Neural-network predictions for real and hypothetical materials:

orthorhombic InS (101) covered by rhombohedral GaF₃ (01-12) by ML-r2SCAN+rVV10 with HSE06 band edges -> Ev(GaF₃) - Ev(InS) -5.90 eV
hexagonal InN (11-20) covered by orthorhombic SrCaSn (100) by ML-r2SCAN+rVV10 with HSE06 band edges -> Ev(SrCaSn) - Ev(InN) 1.33 eV